Properties predicted by machine learning for known or invented materials:

We ran ML-r2SCAN+rVV10 on K$_{2}$BePo$_{2}$ (Ibam, orthorhombic) and found that its compression modulus is 19 GPa.